Within ML-RPBE, a KFe6Ga6(010) slab in Immm, no. 71 is found to have a RPBE adsorption energy of OH of -0.63 eV.

Within ML-RPBE, a Nb3S(110) slab in Pm-3n, no. 223 is found to have a RPBE ΔE_ads(*N) of -1.85 eV.

Within an ML model of the study of adsorption in HSE06+D4 (starting from r2SCAN+rVV10's structures), the (100) surface of NaYSeS in I41/amd is found to have a HSE06-D4 adsorption energy of CO of -0.53 eV.

a Mg2GaSn3(010) slab in Pcca, no. 54 was studied in ML-RPBE, where its RPBE ΔE_ads(*H) equals 0.29 eV.

Within ML-RPBE, the (001) surface of Zr5PbSi in P4/mmm is found to have a RPBE ΔE_ads(*O) of -2.84 eV.

The (001) surface of SrPd3Cu2 in C2/m was studied in ML-DFT-r2SCAN, where its Ead of O using r²SCAN equals 0.05 eV.

Within an ML model of the study of adsorption in HSE06+D4 (starting from r2SCAN's structures), a BaRh2In2(15-2) slab in C2/m, no. 12 is found to have a HSE06-D4 adsorption energy of CO of -2.40 eV.

The (11-2) surface of Fe2Co3Ge in C2/m was studied in ML-RPBE, where its RPBE adsorption energy of CO equals -1.43 eV.

a TiCr2GaSi2(11-20) slab in P3m1, no. 156 was studied in an ML model of the study of adsorption in HSE06+D4 (starting from r2SCAN's structures), where its HSE06-D4 adsorption energy of CO equals -1.99 eV.

Within an ML model of the study of adsorption in HSE06 (starting from r2SCAN's structures), a Zr(CO3)2(10-10) slab in P31c, no. 159 is found to have an energy of fluorine adsorption with the Heyd–Scuseria–Ernzerhof (HSE06) functional of 1.40 eV.

Within ML-RPBE, the (310) surface of Hf6C4P in Cmcm is found to have a RPBE ΔE_ads(*N) of -2.31 eV.

a Co2TcO4(OH)3(0001) slab in R-3, no. 148 was studied in ML-DFT-r2SCAN, where its H2O adsorption energy (r2SCAN) equals -0.57 eV.

The (331) surface of HoMgNi4 in F-43m was studied in ML-DFT-r2SCAN, where its Ead of H using r²SCAN equals -0.96 eV.

The (10-12) surface of Nb6Si in P63/mmc was studied in ML-RPBE, where its RPBE adsorption energy of OH equals -1.80 eV.

Within ML-DFT-r2SCAN, a Ga3CdAs(10-3) slab in P21/m, no. 11 is found to have an OOH adsorption energy (r2SCAN) of 3.14 eV.

a Zn2O(100) slab in P-4m2, no. 115 was studied in ML-RPBE, where its RPBE ΔE_ads(*C) equals 4.06 eV.

Within ML-DFT-r2SCAN, a PrTi2Zn3(10-10) slab in P6/mmm, no. 191 is found to have an Ead of O using r²SCAN of -3.23 eV.

an AuAl(110) slab in Pm-3m, no. 221 was studied in ML-RPBE, where its RPBE ΔE_ads(*H) equals 0.14 eV.

The (010) surface of YSn2 in Cmmm was studied in ML-RPBE, where its RPBE ΔE_ads(*O) equals -0.86 eV.

a Ti2Fe2Ba(101) slab in P42/mnm, no. 136 was studied in an ML model of the study of adsorption in HSE06+D4 (starting from r2SCAN's structures), where its ΔE_N* (HSE06+D4) equals -2.33 eV.

Within an ML model of the study of adsorption in HSE06 (starting from r2SCAN+rVV10's structures), an Y3Au4Zn7(123) slab in Immm, no. 71 is found to have an energy of oxygen adsorption with the Heyd–Scuseria–Ernzerhof (HSE06) functional of -1.53 eV.

a Zr2Zn2Sn(100) slab in Fdd2, no. 43 was studied in an ML model of the study of adsorption in HSE06 (starting from r2SCAN's structures), where its energy of oxygen adsorption with the Heyd–Scuseria–Ernzerhof (HSE06) functional equals -2.15 eV.

Within an ML model of the study of adsorption in HSE06 (starting from r2SCAN+rVV10's structures), a K2HfTe3(31-2) slab in C2/m, no. 12 is found to have an energy of sulfur adsorption with the Heyd–Scuseria–Ernzerhof (HSE06) functional of -0.01 eV.

Within an ML model of the study of adsorption in HSE06+D4 (starting from r2SCAN's structures), a Sr2LaSbO6(10-1) slab in P21/c, no. 14 is found to have a HSE06-D4 adsorption energy of OH of 0.48 eV.

a La2Zr2AlB4Rh7(010) slab in Fmmm, no. 69 was studied in an ML model of the study of adsorption in HSE06+D4 (starting from r2SCAN's structures), where its ΔE_H* (HSE06+D4) equals -1.01 eV.

Within an ML model of the study of adsorption in HSE06+D4 (starting from r2SCAN's structures), a Fe7Ni(110) slab in Im-3m, no. 229 is found to have a ΔE_O* (HSE06+D4) of -1.17 eV.

a Ba2CeRuO6(100) slab in Fm-3m, no. 225 was studied in an ML model of the study of adsorption in HSE06+D4 (starting from r2SCAN's structures), where its HSE06-D4 adsorption energy of H2O equals -0.94 eV.

Within an ML model of the study of adsorption in HSE06 (starting from r2SCAN's structures), a La2MgBi(100) slab in P4/mmm, no. 123 is found to have an energy of sulfur adsorption with the Heyd–Scuseria–Ernzerhof (HSE06) functional of -3.39 eV.

Within an ML model of the study of adsorption in HSE06 (starting from r2SCAN's structures), a Sc2HfSi2(110) slab in P4/mbm, no. 127 is found to have an energy of oxygen adsorption with the Heyd–Scuseria–Ernzerhof (HSE06) functional of -3.39 eV.

Within an ML model of the study of adsorption in HSE06+D4 (starting from r2SCAN's structures), a PrCu2Ge2(112) slab in I4/mmm, no. 139 is found to have a ΔE_H* (HSE06+D4) of -0.34 eV.

a CaCo2MgPt9Sn3(102) slab in P4/mmm, no. 123 was studied in an ML model of the study of adsorption in HSE06 (starting from r2SCAN's structures), where its energy of chlorine adsorption with the Heyd–Scuseria–Ernzerhof (HSE06) functional equals -1.48 eV.

Within an ML model of the study of adsorption in HSE06 (starting from r2SCAN's structures), a Cd3Ag7Ge4PSe6S7(011) slab in P-1, no. 2 is found to have an E_ads of CO (HSE06) of -0.27 eV.